Machine-learning estimates, not calculations

Within ML-r2SCAN+rVV10, Pm-3m TiRu(100) grown on P21/m Nb2Se3(10-1) is found to have a work of separation of 2.49 J/m². P63/mmc Ta4AlC3(0001) grown on P63/mmc Sr(10-11) was studied in ML-r2SCAN+rVV10, where its work of separation equals 2.01 J/m². Within ML-r2SCAN+rVV10, R-3m KBiS2(11-20) grown on P63mc CdBr2(0001) [4H polytype] is found to have a work of separation of 0.27 J/m². Within ML-r2SCAN+rVV10, Pnnm InS(010) grown on F-43m AlAs(110) is found to have a work of separation of 1.33 J/m². Im-3m W(111) grown on Fm-3m ZrN(100) was studied in ML-r2SCAN+rVV10, where its work of separation equals 2.99 J/m². P63/m PrBr3(11-20) on Fm-3m Li3Sb(100) was studied in ML-r2SCAN+rVV10, where its work of separation equals 0.5 J/m². P4/mmm CuAu(101) grown on P-3m1 PtTe2(0001) was studied in ML-r2SCAN+rVV10, where its work of separation equals 1.08 J/m². Pm-3m LaPb3(110) grown on Fm-3m Cu(100) was studied in ML-r2SCAN+rVV10, where its work of separation equals 1.88 J/m². Fm-3m Cu(100) grown on Pnma Ni2Ge(101) was studied in ML-r2SCAN+rVV10, where its work of separation equals 2.99 J/m². Pnma MoGe2(001) on Fd-3m ZrMo2(111) was studied in ML-r2SCAN+rVV10, where its work of separation equals 4.16 J/m². Within ML-r2SCAN+rVV10, I41/amd Sn(110) grown on P21/c As2S3(010) (remark: this method failed a lab check: work of separation) is found to have a work of separation of 0.35 J/m². Pnma Nb2C(100) grown on Pmn21 Cu2CdSiS4(010) was studied in ML-r2SCAN+rVV10 (remark: this method failed a lab check: work of separation), where its work of separation equals 2.16 J/m². Within ML-r2SCAN+rVV10, Im-3m Ta(100) on P6/mmm YCu5(0001) is found to have a work of separation of 3.61 J/m². Fm-3m Rh(110) grown on Fm-3m CaSe(100) was studied in ML-r2SCAN+rVV10 (remark: this method failed a lab check: work of separation), where its work of separation equals 1.49 J/m². Within ML-r2SCAN+rVV10, Fm-3m BaF2(110) grown on I41/amd HfSiO4(100) is found to have a work of separation of 1.1 J/m². Within ML-r2SCAN+rVV10, Os(0001) on top of NiSi2(110) (fluorite structure) (remark: this method has passed no lab check, and failed one on pairs that react) is found to have a work of separation of 4.23 J/m². Within ML-r2SCAN+rVV10, F-43m BAs(111)B grown on Imma Ca3GeO(110) is found to have a work of separation of 1.88 J/m². Within ML-r2SCAN+rVV10, Fd-3m ZnAl2O4(110) on R-3 CaSnO3(10-14) is found to have a work of separation of 2.14 J/m². I-42d CuPN2(100) on Pnma Sn2S3(001) was studied in ML-r2SCAN+rVV10, where its work of separation equals 1.03 J/m². Within ML-r2SCAN+rVV10, Immm Rb2PtS2(013) on Fm-3m NaF(100) is found to have a work of separation of 0.44 J/m². Pm-3m TiTc(111) grown on Fm-3m LiCl(100) was studied in ML-r2SCAN+rVV10 (remark: this method failed a lab check: work of separation), where its work of separation equals 0.73 J/m². Within ML-r2SCAN+rVV10, I4/mcm Ta5Si3(110) on R-3m LiCoO2(0001) (remark: this method failed a lab check: work of separation) is found to have a work of separation of 1.79 J/m². R-3m RbHoS2(0001) grown on I4/mmm Ba2ZrO4(001) was studied in ML-r2SCAN+rVV10, where its work of separation equals 0.27 J/m². Pm-3m Ti3InN(111) grown on Fm-3m CsF(100) was studied in ML-r2SCAN+rVV10 (remark: this method failed a lab check: work of separation), where its work of separation equals 0.36 J/m². Within ML-r2SCAN+rVV10, F-43m TmNiSb(110) grown on Fm-3m SrS(100) is found to have a work of separation of 0.87 J/m². Within ML-r2SCAN+rVV10, I4/m Ti5Se4(110) grown on Fm-3m Pd(111) is found to have a work of separation of 2.44 J/m². P6/mmm YGa2(10-11) on P63mc InN(11-20) was studied in ML-r2SCAN+rVV10 (remark: this method failed a lab check: work of separation), where its work of separation equals 1.87 J/m². Within ML-r2SCAN+rVV10, P63/mmc Ta3AlC2(0001) grown on Pa-3 PdAs2(111) is found to have a work of separation of 3.77 J/m². Pm-3m BaMoO3(110) grown on P4/mmm BaNb7O9(001) was studied in ML-r2SCAN+rVV10, where its work of separation equals 1.17 J/m². Within ML-r2SCAN+rVV10, Fm-3m Cu(100) grown on Cmcm La3TaO7(110) (remark: this method failed a lab check: work of separation) is found to have a work of separation of 0.99 J/m². Pm-3m CuAu3(111) grown on I4/mmm Ba2ZrO4(001) was studied in ML-r2SCAN+rVV10 (remark: this method failed a lab check: work of separation), where its work of separation equals 0.83 J/m². Within ML-r2SCAN+rVV10, P21/c XeF4(10-2) grown on I4/mmm Ba3In2O6(001) is found to have a work of separation of 0.74 J/m².